At the ML-r2SCAN+rVV10 with HSE06 band edges level, tetragonal bismuth oxyselenide (112) covered by trigonal silica (10-10) shows a valence offset (film less substrate) of -2.73 eV. At the ML-r2SCAN+rVV10 with HSE06 band edges level, P42/nmc Zn3P2(101) on R-3m Bi2Te3(0001) shows a valence offset (film less substrate) of 0.81 eV. At the ML-r2SCAN+rVV10 with HSE06 band edges level, hexagonal InGaO3 (0001) covered by cubic cadmium sulfide (110) shows a valence offset (film less substrate) of 1.51 eV. At the ML-r2SCAN+rVV10 with HSE06 band edges level, R-3m CaGa2As2(11-20) on P63mc InN(11-20) shows a valence offset (film less substrate) of 1.88 eV. According to ML-r2SCAN+rVV10 with HSE06 band edges, cubic boron arsenide (111)B covered by orthorhombic Ag2BaSnSe4 (010) has a valence offset (film less substrate) of 0.27 eV. At the ML-r2SCAN+rVV10 with HSE06 band edges level, cubic carbon (100) covered by cubic lanthanum aluminate (110) shows a valence offset (film less substrate) of -2.67 eV. At the ML-r2SCAN+rVV10 with HSE06 band edges level, trigonal ThCu2P2 (0001) covered by cubic lead sulfide (100) shows a valence offset (film less substrate) of -0.27 eV. At the ML-r2SCAN+rVV10 with HSE06 band edges level, hexagonal SrTa4O11 (10-12) covered by orthorhombic ruthenium diarsenide (001) shows a valence offset (film less substrate) of 3.03 eV. At the ML-r2SCAN+rVV10 with HSE06 band edges level, orthorhombic aluminum titanate (010) covered by hexagonal InGaO3 (11-20) shows a valence offset (film less substrate) of 0.09 eV. At the ML-r2SCAN+rVV10 with HSE06 band edges level, orthorhombic calcium bromide (010) covered by cubic hafnium oxide (110) shows a valence offset (film less substrate) of -0.63 eV. At the ML-r2SCAN+rVV10 with HSE06 band edges level, cubic silicon (111) covered by monoclinic zinc metasilicate (110), coincidence cell 2 shows a valence offset (film less substrate) of -3.45 eV. According to ML-r2SCAN+rVV10 with HSE06 band edges, cubic gallium phosphide (110) covered by cubic magnesium sulfide (100) has a valence offset (film less substrate) of -1.29 eV. At the ML-r2SCAN+rVV10 with HSE06 band edges level, rhombohedral potassium bismuth sulfide (10-11) covered by cubic sodium iodide (100) shows a valence offset (film less substrate) of -0.62 eV. According to ML-r2SCAN+rVV10 with HSE06 band edges, tetragonal PZT 50/50 (110) [perovskite (100)] covered by rhombohedral thorium(IV) nitride (0001) has a valence offset (film less substrate) of 1.56 eV. According to ML-r2SCAN+rVV10 with HSE06 band edges, monoclinic strontium pyroborate (001) covered by cubic aluminum phosphide (110) has a valence offset (film less substrate) of 3.18 eV. At the ML-r2SCAN+rVV10 with HSE06 band edges level, orthorhombic tantalum(V) nitride (001) covered by orthorhombic Ag2BaSnSe4 (001) shows a valence offset (film less substrate) of 1.23 eV.